# Machine-learning estimates for possibly hypothetical materials (not first-principles results)

(001)-oriented TaAl3Y2Sr2O12 surface (P1) by ML-r2SCAN → adsorption energy of CH3 by r2SCAN 1.1 eV
(001)-oriented niobium(II) sulfide surface (P4/nmm) by ML-r2SCAN → adsorption energy of H2O by r2SCAN -0.4 eV
Ni2MnGe (Fm-3m), (110) surface by ML-RPBE → adsorption energy of H by RPBE -0.5 eV
rubidium osmium oxide (Rb4OsO4) (C2/m), (111) face by ML-r2SCAN → adsorption energy of OH by r2SCAN -0.9 eV
(11-26)-oriented intermetallic Ca5Sm2Rh surface (R-3m) by ML-BEEF-vdW, on RPBE's structures → adsorption energy of C by BEEF-vdW 2.1 eV
yttrium nickel copper germanide (Y2NiCu3Ge4) (P-4m2), (111) face by ML-RPBE → adsorption energy of H by RPBE -0.1 eV
GaAs (F-43m), (100) surface by an ML model of the study of adsorption in HSE06 (starting from r²SCAN's structures) → adsorption energy of H by HSE06 0.4 eV
(112)-oriented CoAl3TiY2O11 surface (P4/mmm) by an ML model of the study of adsorption in HSE06 (starting from r²SCAN's structures) → adsorption energy of H by HSE06 -1.7 eV
(11-21)-oriented intermetallic SmNiIn surface (P-62m) by ML-RPBE → adsorption energy of C by RPBE 2.4 eV
niobium nickel selenide (NbNiSe2) (Pmna), (011) face by ML-RPBE → adsorption energy of N by RPBE 0.9 eV
(111)-oriented intermetallic VCrFeGa surface (F-43m) by ML-r2SCAN → adsorption energy of F by r2SCAN -2.0 eV
calcium platinum rhodium oxide (Ca11Pt6Rh3O5) (Ibam), (021) face by an ML model of the study of adsorption in HSE06 (starting from r²SCAN's structures) → adsorption energy of CO by HSE06 -2.3 eV
(0001)-oriented intermetallic SmMn6Sn6 surface (P6/mmm) by ML-RPBE → adsorption energy of C by RPBE 2.4 eV
plutonium rhenium boride (PuReB4) (Pbam), (010) face by ML-r2SCAN → adsorption energy of N by r2SCAN -1.7 eV
Ge8Te7S (P-1), (001) surface by an ML model of the study of adsorption in HSE06+D4 (starting from r²SCAN's structures) → adsorption energy of COOH by HSE06+D4 0.1 eV
(1-11)-oriented intermetallic ScFe15Pt40 surface (P1) by ML-r2SCAN → adsorption energy of OOH by r2SCAN 2.9 eV
Ca4Pu3ZrN8 (R-3m), (01-12) surface by ML-r2SCAN → adsorption energy of H by r2SCAN -0.8 eV
Zr2TaSe (P4/nmm), (001) surface by an ML model of the study of adsorption in HSE06+D4 (starting from r²SCAN+rVV10's structures) → adsorption energy of O by HSE06+D4 1.3 eV
GaTi7N8 (Fm-3m), (210) surface by ML-RPBE → adsorption energy of NH by RPBE -0.3 eV
(010)-oriented intermetallic NiPt surface (Pnma) by ML-RPBE → adsorption energy of C by RPBE 2.2 eV
TaCo3Zn2 (Cmmm), (130) surface by ML-RPBE → adsorption energy of CH3 by RPBE 0.3 eV
(001)-oriented intermetallic Mn2Nb2In7 surface (P1) by an ML model of the study of adsorption in HSE06+D4 (starting from r²SCAN's structures) → adsorption energy of CO by HSE06+D4 -1.5 eV
(010)-oriented intermetallic ScHf3 surface (Cmcm) by ML-RPBE → adsorption energy of H by RPBE -0.8 eV
(11-20)-oriented ordered Hf3Al0.5In0.5Pd4 surface (P6_3mc) by an ML model of the study of adsorption in HSE06 (starting from r²SCAN's structures) → adsorption energy of H by HSE06 -0.9 eV